Machine-learning estimates, not calculations

Q: What does ML-estimated HSE06 give for Al on C's site next to Te on C's site in C [Fd-3m]?
A: The binding energy of the complex for E$_{F}$ = E$_{v}$ + E$_{g}$/2 (> 0 is attractive) is 2.43 eV.

Task: estimate the ML-estimated HSE06 result for the $\mathrm{Na_{i}}$–$\mathrm{Ni_{Ge}}$ complex in alpha-quartz germanium dioxide [P3$_{1}$21] (remark: shallow levels aren't counted).
Answer: donor ionization energy (1+/0) 3.77 eV

Task: estimate the surrogate r2SCAN result for vanadium diffusing interstitially in zinc-blende indium phosphide [F-43m] (q=+2).
Answer: migration barrier 1.4 eV

Q: What does ML-estimated HSE06 give for the $\mathrm{Re_{W}}$–$\mathrm{La_{W}}$ complex in 2H-tungsten diselenide?
A: The binding energy of the complex for $\mathrm{La_{W}}$ (q = 0) + $\mathrm{Re_{W}}$ (q = +1) → ($\mathrm{La_{W}}$-$\mathrm{Re_{W}}$) (q = +1) (> 0 is attractive) is 0.29 eV.